Machine-learning estimates, not calculations

P42/mnm CoGa3(001) on Fm-3m Ni(100) was studied in estimated r²SCAN+rVV10, where its work of separation equals 3.79 J/m².
hexagonal Ho (0001)/L10 MnPt (101) was studied in estimated r²SCAN+rVV10, where its work of separation equals 3.4 J/m².
Within estimated r²SCAN+rVV10, cubic ScPd3 (100)/cubic Cu3TaSe4 (100) (remark: this method failed a lab check: work of separation) is found to have a work of separation of 1.48 J/m².
I4/mcm Ta5Si3(110) on Pm-3m Ca3BiN(110) was studied in estimated r²SCAN+rVV10 (remark: this method failed a lab check: work of separation), where its work of separation equals 2.12 J/m².
Within estimated r²SCAN+rVV10, C2/m Hf2Te(001) on Pm-3m LaCd(110) is found to have a work of separation of 1.41 J/m².
rock-salt TbAs (100)/tetragonal V5Si3 (100) was studied in estimated r²SCAN+rVV10, where its work of separation equals 2.62 J/m².
Within estimated r²SCAN+rVV10, orthorhombic LaYO3 (100)/orthorhombic ScAlN2 (110) [wurtzite (10-10)] is found to have a work of separation of 2.12 J/m².
Within estimated r²SCAN+rVV10, rhombohedral Ni3S2 (01-12)/cubic Y2Ti2O7 (110) (remark: this method failed a lab check: work of separation) is found to have a work of separation of 0.77 J/m².
hexagonal ScB2 (11-20)/rhombohedral NaErS2 (10-14) was studied in estimated r²SCAN+rVV10 (remark: this method failed a lab check: work of separation), where its work of separation equals 1.17 J/m².
Within estimated r²SCAN+rVV10, monoclinic Pt3Si (110)/trigonal Ti2O (10-10) is found to have a work of separation of 5.31 J/m².
CrB-type TaB (111)/orthorhombic BaSiN2 (010) was studied in estimated r²SCAN+rVV10 (remark: this method failed a lab check: work of separation), where its work of separation equals 0.79 J/m².
hexagonal V2AlC (0001)/β-CdUO4 (010) was studied in estimated r²SCAN+rVV10 (remark: this method failed a lab check: work of separation), where its work of separation equals 3.04 J/m².